Estimates for ideal, clean interfaces

Calculations on Pm-3m PdCu3(100) on Fm-3m Pt(100) with surrogate r2SCAN+rVV10 yield a work of separation (WoS) of 4.2 J/m2.
With surrogate r2SCAN+rVV10, we obtain for Im-3m Nb(111) on Im-3m W(100) a work of separation (WoS) of 6 J/m2.